Learned estimates of DFT results for materials that may not exist (not first-principles results):

Within ML-r2SCAN shifted to the HSE06 gap, orthorhombic PbTi<sub>2</sub>O<sub>5</sub> (Pmmn) is found to have a RI (long-wavelength limit) of 2.14.

monoclinic La<sub>8</sub>NiAl<sub>2</sub> (C2/m) was studied in ML-DFT (r2SCAN), where its lowest plasma frequency ω<sub>p</sub> equals 1.99 eV.